Machine-learning estimates, not calculations

## LaCd(100)/V₃B₂(100) stack
ML-r2SCAN+rVV10 results
ideal work of separation (W_sep): 2.94 J m⁻²

## BiOI(001)/Cu₂ZnSnS₄(100) stack
ML-r2SCAN+rVV10 results
ideal work of separation (W_sep): 0.18 J m⁻²

## F-43m GaAs(110) on Pnma BaCu2Se2(100)
ML-r2SCAN+rVV10 results
ideal work of separation (W_sep): 1.17 J m⁻²

## Pm-3m BaMoO3(100) on Pnma TiB(210)
ML-r2SCAN+rVV10 results
ideal work of separation (W_sep): 3.31 J m⁻²

## GaAs(111)B/Na₂Se(111) stack
ML-r2SCAN+rVV10 results
ideal work of separation (W_sep): 0.71 J m⁻²

## LuMg(111)/TaIr₃(111) stack
ML-r2SCAN+rVV10 results
ideal work of separation (W_sep): 3.95 J m⁻²

## Fm-3m Co(110) on F-43m GaAs(110)
ML-r2SCAN+rVV10 results
remark: this method failed a lab check: work of separation
ideal work of separation (W_sep): 2.3 J m⁻²

## Fd-3m ZrMo2(100) on P63/mmc PtSn(10-10)
ML-r2SCAN+rVV10 results
ideal work of separation (W_sep): 3.55 J m⁻²

## VTc(100)/bcc W(100) stack
ML-r2SCAN+rVV10 results
ideal work of separation (W_sep): 6.07 J m⁻²

## YZn(100)/Nb₃Au(110) stack
ML-r2SCAN+rVV10 results
ideal work of separation (W_sep): 3.57 J m⁻²

## CoPt(001)/Yb(100) stack
ML-r2SCAN+rVV10 results
ideal work of separation (W_sep): 3.51 J m⁻²

## RhSi(111)/Sr₂Ru₃O₁₀(100) stack
ML-r2SCAN+rVV10 results
ideal work of separation (W_sep): 2.01 J m⁻²

## Hf₂S(0001)/Cu₃Au(111) stack
ML-r2SCAN+rVV10 results
ideal work of separation (W_sep): 3.78 J m⁻²

## Ni(001) on CaO(110) (rock salt structure)
ML-r2SCAN+rVV10 results
remark: this method failed a lab check: a work of adhesion's change between two substrates
separation work: 1.9 J m⁻²

## hexagonal La(0001)/Ir₄Si₅(100) stack
ML-r2SCAN+rVV10 results
ideal work of separation (W_sep): 3.71 J m⁻²

## TaN(112̄0) (P6̄m2)/Nb(100) stack
ML-r2SCAN+rVV10 results
ideal work of separation (W_sep): 3.99 J m⁻²

## PdTe(101̄1)/Ga(001) stack
ML-r2SCAN+rVV10 results
ideal work of separation (W_sep): 1.46 J m⁻²

## I-42d CuAlS2(110) on F-43m HoNiSb(110)
ML-r2SCAN+rVV10 results
ideal work of separation (W_sep): 1.2 J m⁻²

## Al(111)/SrTl(111) stack
ML-r2SCAN+rVV10 results
ideal work of separation (W_sep): 1.37 J m⁻²

## HfRu(100)/SrO(100) stack
ML-r2SCAN+rVV10 results
remark: this method failed a lab check: work of separation
ideal work of separation (W_sep): 1.3 J m⁻²

## TaB₂(101̄1)/RbTbSe₂(112̄0) stack
ML-r2SCAN+rVV10 results
remark: this method failed a lab check: work of separation
ideal work of separation (W_sep): 0.86 J m⁻²

## LaRh(010)/NiO(100) stack
ML-r2SCAN+rVV10 results
remark: this method failed a lab check: work of separation
ideal work of separation (W_sep): 1.21 J m⁻²

## Pm-3m YAg(110) on Fd-3m C(100)
ML-r2SCAN+rVV10 results
remark: this method failed a lab check: work of separation
ideal work of separation (W_sep): 3.05 J m⁻²

## Pm-3m PrHg(110) on P63/mmc La(0001)
ML-r2SCAN+rVV10 results
ideal work of separation (W_sep): 1.77 J m⁻²

## Fm-3m LaTe(100) on P63/mcm Hf5Si3(10-10)
ML-r2SCAN+rVV10 results
ideal work of separation (W_sep): 2.03 J m⁻²

## Pnma Cr3C(010) on I4/mcm Ta2Si(112)
ML-r2SCAN+rVV10 results
ideal work of separation (W_sep): 6.31 J m⁻²

## IrO₂(101)/Pt(100) stack
ML-r2SCAN+rVV10 results
ideal work of separation (W_sep): 2.74 J m⁻²

## ScSb(100)/CoGe₂(111) stack
ML-r2SCAN+rVV10 results
ideal work of separation (W_sep): 1.24 J m⁻²

## ErMg(100)/ZnCN₂(110) stack
ML-r2SCAN+rVV10 results
remark: this method failed a lab check: work of separation
ideal work of separation (W_sep): 1.95 J m⁻²

## Pm-3m AuZn(100) on I4/mcm Mo2B(101)
ML-r2SCAN+rVV10 results
ideal work of separation (W_sep): 3.67 J m⁻²

## Fm-3m ZrO2(110) on F-43m TbNiSb(110)
ML-r2SCAN+rVV10 results
ideal work of separation (W_sep): 1.67 J m⁻²

## Im-3m Cr(100) on Cmce Ga(111)
ML-r2SCAN+rVV10 results
ideal work of separation (W_sep): 3.12 J m⁻²